Estimated by a model fitted to DFT

Task: estimate the estimated HSE06 hybrid DFT result for a defect pair of P substituting for O and Mg substituting for Sn in rutile tin(IV) oxide (remark: shallow levels aren't counted).
Answer: (3+/+) CTL below the CBM 1.15 eV

Task: estimate the ML-predicted HSE06 hybrid DFT result for a defect pair of Hf substituting for W and C substituting for W in 2H-tungsten(IV) selenide (remark: shallow levels aren't counted).
Answer: (2-/3-) CTL below the CBM 0.01 eV

Task: estimate the ML-estimated HSE06 hybrid DFT result for a defect pair of La substituting for Si and B substituting for Hf in hafnium(IV) silicate (space group #141) (remark: shallow levels aren't counted).
Answer: (+/0) CTL below the CBM 6.28 eV

Task: estimate the ML-HSE06 hybrid DFT result for a defect pair of a F interstitial defect and Cl substituting for O in bixbyite indium sesquioxide (space group #206) (remark: shallow levels aren't counted).
Answer: (+/0) CTL below the CBM 2.1 eV

Task: estimate the ML-HSE06 hybrid DFT result for a defect pair of a Be interstitial defect and Zr substituting for Sc in cubic scandium(III) oxide (space group #206) (remark: shallow levels aren't counted).
Answer: (0/-) CTL below the CBM 0.58 eV

Q: What does ML-estimated HSE06 hybrid DFT give for a defect pair of a Ni interstitial defect and S substituting for O in monoclinic hafnium dioxide (remark: shallow levels aren't counted)?
A: The (8+/6+) CTL below the CBM is 5.13 eV.

Task: estimate the ML-estimated HSE06 hybrid DFT result for a defect pair of a F interstitial defect and Sr substituting for B in cubic boron monoarsenide (remark: shallow levels aren't counted).
Answer: (2+/+) CTL below the CBM 1.76 eV

Task: estimate the ML-estimated HSE06 hybrid DFT result for a defect pair of a N interstitial defect and a Cu interstitial defect in alpha-quartz silicon(IV) oxide (space group #154) (remark: shallow levels aren't counted).
Answer: (+/0) CTL below the CBM 4.75 eV

Task: estimate the ML-HSE06 hybrid DFT result for a defect pair of Pd substituting for Ge and B substituting for Ge in zinc blende Si0.5Ge0.5 (an ordered alloy) (remark: shallow levels aren't counted).
Answer: (-/2-) CTL below the CBM 0.26 eV

Q: What does ML-estimated HSE06 hybrid DFT give for a defect pair of a Li interstitial defect and F substituting for N in gallium mononitride (remark: shallow levels aren't counted)?
A: The (3+/+) CTL below the CBM is 1.24 eV.

Task: estimate the ML-HSE06 hybrid DFT result for a defect pair of a K interstitial defect and P on a lattice site in germanium (remark: shallow levels aren't counted).
Answer: (2+/0) CTL below the CBM 0.21 eV

Q: What does ML-HSE06 hybrid DFT give for a defect pair of S on a lattice site and Ag on a lattice site in elemental silicon (remark: shallow levels aren't counted)?
A: The (+/0) CTL below the CBM is 0.73 eV.